Output of a DFT surrogate (not simulated directly)

When tetragonal Cu$_3$Ni$_4$ (I4/mmm) is calculated with ML-r²SCAN, the bulk modulus is 193 GPa. When Cd3Mo4Se12 (Im-3) is calculated with ML-r²SCAN, the bulk modulus is 57 GPa.